Formula & Space group & Method & Absorption of a small sphere in water (400 to 700 nm) [μm²/μm³] \\
\hline
ZrNi9Zn2 & P4/mmm & ML-DFT-r2SCAN & 15 \\
SrCa3Ga2 & Imma & ML-DFT-r2SCAN & 34 \\
Ag$_{2}$CaIn$_{2}$ & #12 & ML-DFT-r2SCAN & 19 \\
YNi4 & Cmm2 & ML-DFT-r2SCAN & 16 \\
MoNbRhSc & #99 & ML-DFT-r2SCAN & 12 \\
Mg4Ga8Ir9Pt3 & R3m & ML-DFT-r2SCAN & 16 \\
Ag$_{3}$Ca$_{4}$Rh$_{3}$Sb$_{8}$Zn$_{2}$ & #58 & ML-DFT-r2SCAN & 14 \\
IrLa$_{2}$MgY & #123 & ML-DFT-r2SCAN & 24 \\
CaCoIrGe2 & I-4m2 & ML-DFT-r2SCAN & 17 \\
BiPt2Si & Pm-3n & ML-DFT-r2SCAN & 14 \\
YAsPd2 & Cmcm & ML-DFT-r2SCAN & 17 \\
AuCr$_{3}$Pd$_{12}$ & #123 & ML-DFT-r2SCAN & 16 \\
CoPSr & #198 & ML-DFT-r2SCAN & 22 \\
LaPd3Tl2 & P-3m1 & ML-DFT-r2SCAN & 21 \\
Ge$_{8}$Y & #139 & ML-DFT-r2SCAN & 7.5 \\
P$_{2}$VZr & #186 & ML-DFT-r2SCAN & 15 \\
Mn$_{8}$Ni$_{4}$Ru$_{3}$Si$_{5}$ & #156 & ML-DFT-r2SCAN & 13 \\
CuMgPd$_{2}$ & #225 & ML-DFT-r2SCAN & 22 \\
La2YAl2 & P4/mbm & ML-DFT-r2SCAN & 23 \\
CdMg$_{4}$ & #87 & ML-DFT-r2SCAN & 5.0 \\
CoNi2CuN & P4/mmm & ML-DFT-r2SCAN & 18 \\
Hf3NiAl3 & Imm2 & ML-DFT-r2SCAN & 16 \\
BaCaAl3 & Cmcm & ML-DFT-r2SCAN & 20 \\
CuNb$_{2}$Sb$_{3}$ & #115 & ML-DFT-r2SCAN & 8.3 \\
Ge$_{2}$OsZr$_{6}$ & #189 & ML-DFT-r2SCAN & 14 \\
InPdZr$_{2}$ & #123 & ML-DFT-r2SCAN & 18 \\
Cu$_{3}$Hg$_{2}$La & #65 & ML-DFT-r2SCAN & 23 \\
AgSnTm & #186 & ML-DFT-r2SCAN & 12 \\
In$_{6}$Mg$_{2}$Y & #191 & ML-DFT-r2SCAN & 10 \\
Fe$_{3}$MnS$_{2}$Tl & #156 & ML-DFT-r2SCAN & 16 \\
AgLaZn & #194 & ML-DFT-r2SCAN & 31 \\
Ru$_{5}$Si$_{4}$Y$_{2}$ & #69 & ML-DFT-r2SCAN & 15 \\